Estimates from a network trained on simulations for possibly hypothetical materials:

Ga7 Ir8 Zn1 in Pm-3m | ML-DFT (r2SCAN) | shear modulus G 85 GPa
Mn1 Rh2 Zn1 in Fm-3m | ML-DFT (r2SCAN) | shear modulus G 86 GPa
Al1 As2 Mn1 in I-42d | ML-DFT (r2SCAN) | shear modulus G 12.5 GPa
Ca2Co2SiB3Ru2 in P4/nmm | ML-DFT (r2SCAN) | shear modulus G 71 GPa
Cs1 Ge1 Mg1 Rb1 Te4 in C2 | ML-r2SCAN+rVV10 | shear modulus G 6.8 GPa
Ca1 Pd2 Pt3 in P6/mmm | ML-DFT (r2SCAN) | shear modulus G 71 GPa
As3 Ga6 In2 P1 Sb4 in C2 | ML-r2SCAN+rVV10 | shear modulus G 36.4 GPa
Nd2ZnFeO6 in C2/m | ML-DFT (r2SCAN) | shear modulus G 56 GPa
TiTaPdCu in P4mm | ML-DFT (r2SCAN) | shear modulus G 70 GPa
PtIrSeO6 in P-31c | ML-r2SCAN+U | shear modulus G 74 GPa
Sr2MnPd3Ge4 in P-4m2 | ML-DFT (r2SCAN) | shear modulus G 32.9 GPa
Al1 In6 Nb1 in P4/mmm | ML-DFT (r2SCAN) | shear modulus G 24.3 GPa
Sr4NiCl4O20 in I213 | ML-DFT (r2SCAN) | shear modulus G 18.1 GPa
Ca3Ga2Mg3 in Ibam | ML-DFT (r2SCAN) | shear modulus G 20.2 GPa
Na<sub>3</sub>C<sub>7</sub>H<sub>2</sub> in P321 | ML-r2SCAN+rVV10 | shear modulus G 56 GPa
Cr2W2N3 in P-3m1 | ML-DFT (r2SCAN) | shear modulus G 179 GPa
ZnGaRhO4 in Imma | ML-DFT (r2SCAN) | shear modulus G 75 GPa
BaCaSn2Sb4 in Pmc21 | ML-DFT (r2SCAN) | shear modulus G 16.8 GPa
Ge6 Mn4 Sb1 Se11 W2 in P4/mmm | ML-DFT (r2SCAN) | shear modulus G 45.4 GPa
FrFeIr2Au in P-4 | ML-DFT (r2SCAN) | shear modulus G 25.7 GPa
Ac3 La10 Te3 in P-62m | ML-r2SCAN+rVV10 | shear modulus G 20.0 GPa
CoSn4 in P3121 | ML-DFT (r2SCAN) | shear modulus G 39.2 GPa
C2 Hf1 V2 in R-3m | ML-DFT (r2SCAN) | shear modulus G 130 GPa
V11CoB8 in P2/m | ML-DFT (r2SCAN) | shear modulus G 204 GPa
LaRhSn5 in P4/mmm | ML-DFT (r2SCAN) | shear modulus G 30.7 GPa
Ba1 Li2 O8 W2 in C2/c | ML-DFT (r2SCAN) | shear modulus G 16.0 GPa
MgGa2S4 in R-3m | ML-r2SCAN+rVV10 | shear modulus G 23.7 GPa
ErY2ScTe6 in R3 | ML-r2SCAN+rVV10 | shear modulus G 20.7 GPa
Hf4 Mn1 Nb3 in P-4m2 | ML-DFT (r2SCAN) | shear modulus G 36.3 GPa
Ca1 Hf7 O15 in C2/m | ML-DFT (r2SCAN) | shear modulus G 75 GPa
AgAu6Al in P-6m2 | ML-DFT (r2SCAN) | shear modulus G 21.1 GPa
B3 Hg1 In1 Sc1 in P-3m1 | ML-DFT (r2SCAN) | shear modulus G 47.0 GPa